compound & space group & case & theory & remark & result \\
\hline
Sr2VN3 & Cmc21 & N vacancy & ML-DD-RSH-CAM & further charges may be stable & transition level ε(+1/0) measured from the VBM 2.29 eV \\
Na3Ca9As16Rh16 & P4mm & - & ML-DFT-r2SCAN & - & ħω_p 2.69 eV \\
CoSb on CdTe(001) & - & - & ML-DFT-r2SCAN & - & interfacial energy 0.87 J/m2 \\
CsNdZnS₃ & Cmcm & temperature: 300 & ML-r2SCAN+rVV10 & - & lattice contribution to the thermal conductivity at 300 K (directional average, single isotope per element, r2SCAN + BTE) 1.56 W/m·K \\
Ge3Sb4O12 & I-43d & - & ML-DFT-r2SCAN & - & bulk modulus K 44.3 GPa \\
junction between LaGaO₃ and CaSnO₃ on a (001) NdAlO₃ substrate & - & - & an ML model of a dielectric-dependent hybrid with spin–orbit coupling & this method failed a lab check & conduction band offset Ec(CaSnO₃) − Ec(LaGaO₃) -1.03 eV \\
Tl3Pt on amorphous HfO2 & - & - & ML-DFT-r2SCAN & a learned potential made the glass; this method failed a lab check & effective work function 3.91 eV \\
AcTiCN & P4/mmm & (001) surface & ML-DFT-r2SCAN & - & surface energy 0.78 J/m2 \\
β-Al0.75In0.25GaO3/β-Al1.25In0.5Ga0.25O3 on β-Al1.5Ga0.5O3(001) & - & - & an ML model of a dielectric-dependent hybrid with spin–orbit coupling & this method failed a lab check & valence band offset Ev(β-Al₀.₇₅In₀.₂₅GaO₃) − Ev(β-Al₁.₂₅In₀.₅Ga₀.₂₅O₃) 0.02 eV \\
LaSbO₄ & I4₁/a & T/K = 300 & ML-DFT-r2SCAN & - & isotopically pure κph 4.6 W/m·K \\
junction between BaSnO₃ and BaSn₀.₇₅Zr₀.₂₅O₃ on a (001) PbHf₀.₇₅Sn₀.₂₅O₃ substrate & - & - & an ML model of a dielectric-dependent hybrid with spin–orbit coupling & this method failed a lab check & conduction band offset Ec(BaZr₀.₂₅Sn₀.₇₅O₃) − Ec(BaSnO₃) 1.62 eV \\
crystalline RuW on amorphous HfO2 & - & - & ML-DFT-r2SCAN & a learned potential made the glass; this method failed a lab check & effective work function 4.22 eV \\